Estimated by a model fitted to DFT

Crystal, Symmetry, Case, Method, Remark, Result
wurtzite ZnO, -, "diffusion of interstitial arsenic, q=+1", estimated r2SCAN, -, migration barrier 0.73 eV
diamond-cubic C, -, "diffusion of interstitial vanadium, q=-1", ML-r2SCAN, -, migration barrier 3.09 eV
diamond-cubic Ge, -, "diffusion of interstitial potassium, q=+1", ML-predicted HSE06, -, migration barrier 1.33 eV
BeO, P63mc, "Pd migration by the interstitial mechanism, wurtzite, charge +2", estimated r2SCAN, -, migration barrier 1.55 eV
alpha-quartz SiO2, -, defect pair of a selenium-for-oxygen substitution and an interstitial sodium atom, ML-HSE06, -, association energy (positive if bound) for (Se_O–Na_i)^1+ formed from Se_O^0 + Na_i^1+ 0.03 eV
cubic Sc2O3, Ia-3, C on O's site next to Zr on Sc's site, surrogate HSE06, -, association energy (positive if bound) for (C_O–Zr_Sc)^0 formed from C_O^1- + Zr_Sc^1+ 0.75 eV
beta-Ga2O3, #12, defect pair of a zinc-for-gallium substitution and an interstitial nitrogen atom, ML-estimated HSE06, -, association energy (positive if bound) for (Zn_Ga–N_i)^1- formed from Zn_Ga^1- + N_i^0 0.16 eV
zincblende BN, -, defect pair of a beryllium-for-boron substitution and an interstitial vanadium atom, ML-HSE06, -, association energy (positive if bound) for (Be_B–vanadium_i)^1+ formed from Be_B^1- + vanadium_i^2+ 2.1 eV
cubic Y2O3, -, defect pair of an arsenic-for-oxygen substitution and a sulfur-for-oxygen substitution, ML-estimated HSE06, -, association energy (positive if bound) for (As_O–S_O)^1- formed from As_O^1- + S_O^0 0.46 eV
3C-SiC, -, "vacancy-assisted diffusion of substitutional zirconium on silicon sites, q=-2", ML-estimated HSE06, -, migration barrier 4.19 eV
monoclinic InGaZnO4, #10, "defect pair of a tin-for-zinc substitution and an yttrium-for-gallium substitution, ordered alloy", estimated HSE06, -, "association energy (positive if bound) for n-type limit, EF = Ec 0.05 eV"
wurtzite AlN, P63mc, C on Al's site next to Fe on Al's site, estimated HSE06, shallow levels aren't counted, (3-/4-) charge transition level above the VBM 5.4 eV
zincblende GaAs, -, defect pair of arsenic on the gallium site and a tungsten-for-gallium substitution, surrogate HSE06, shallow levels aren't counted, (2+/1+) charge transition level above the VBM 0.51 eV
rutile TiO2, -, "diffusion of interstitial platinum, q=0", surrogate HSE06, -, migration barrier 1.03 eV
theta-Al2O3, C2/m, interstitial Cu next to interstitial H, ML-estimated HSE06, shallow levels aren't counted, (0/2-) charge transition level above the VBM 6.53 eV
monoclinic HfO2, #14, defect pair of a barium-for-hafnium substitution and a beryllium-for-hafnium substitution, ML-HSE06, shallow levels aren't counted, (0/2-) charge transition level above the VBM 1.44 eV
diamond cubic Si, -, defect pair of chlorine at a substitutional site and an interstitial vanadium atom, ML-estimated HSE06, -, association energy (positive if bound) for neutral pair from neutral constituents 2.01 eV
monoclinic ZrO2, #14, defect pair of an arsenic-for-zirconium substitution and a nitrogen-for-oxygen substitution, ML-estimated HSE06, -, association energy (positive if bound) for (As_Zr–N_O)^4+ formed from As_Zr^1+ + N_O^3+ 1.26 eV
zircon-type HfSiO4, -, "vacancy-assisted diffusion of substitutional phosphorus on oxygen sites, q=+3", estimated r2SCAN, -, migration barrier 2.51 eV
hexagonal La2O3, -, "diffusion of interstitial arsenic, q=+1", estimated r2SCAN, -, migration barrier 0.97 eV
rutile GeO2, #136, defect pair of a gallium-for-germanium substitution and a sulfur-for-oxygen substitution, estimated HSE06, -, association energy (positive if bound) for (Ga_Ge–S_O)^0 formed from Ga_Ge^1- + S_O^1+ 0.7 eV
zinc-blende GaP, F-43m, vacancy of P next to interstitial Na, ML-estimated HSE06, -, association energy (positive if bound) for (V_P–Na_i)^0 formed from V_P^1- + Na_i^1+ 0.88 eV
tetragonal rutile SnO2, -, defect pair of a silicon-for-tin substitution and an interstitial vanadium atom, surrogate HSE06, -, "association energy (positive if bound) for n-type limit, EF = Ec 0.91 eV"
wurtzite GaN, P63mc, interstitial Be next to interstitial N, estimated HSE06, shallow levels aren't counted, (2+/1+) charge transition level above the VBM 0.95 eV
zincblende InP, -, defect pair of a sulfur-for-phosphorus substitution and a tantalum-for-indium substitution, ML-estimated HSE06, shallow levels aren't counted, (2+/1+) charge transition level above the VBM 0.55 eV
antiferrodistortive SrTiO3, -, defect pair of an aluminum-for-titanium substitution and a zirconium-for-strontium substitution, ML-HSE06, -, association energy (positive if bound) for Fermi level at the host's own trapped hole's level 0.12 eV
CaF2, Fm-3m, "Hf migration by the interstitial mechanism, fluorite-type, charge 0", ML-predicted r2SCAN, -, migration barrier 1.43 eV
cuprite (Cu2O), -, defect pair of an arsenic-for-oxygen substitution and a zinc-for-copper substitution, ML-predicted HSE06, -, association energy (positive if bound) for (As_O–Zn_Cu)^1+ formed from As_O^0 + Zn_Cu^1+ 0.59 eV
periclase (MgO), -, defect pair of a fluorine-for-oxygen substitution and a zinc-for-magnesium substitution, ML-predicted HSE06, -, association energy (positive if bound) for (F_O–Zn_Mg)^1- formed from F_O^1+ + Zn_Mg^1- + e⁻ 1.11 eV
cubic BAs, #216, defect pair of a titanium-for-boron substitution and an interstitial copper atom, estimated HSE06, -, association energy (positive if bound) for neutral pair from neutral constituents 0.81 eV
bixbyite In2O3, Ia-3, Ge on In's site next to interstitial Cr, surrogate HSE06, -, association energy (positive if bound) for (Ge_In–Cr_i)^3+ formed from Ge_In^1+ + Cr_i^2+ -0.29 eV
zincblende AlAs, -, defect pair of a calcium-for-aluminum substitution and an interstitial lithium atom, estimated HSE06, -, association energy (positive if bound) for (Ca_Al–Li_i)^0 formed from Ca_Al^1- + Li_i^1+ 0.61 eV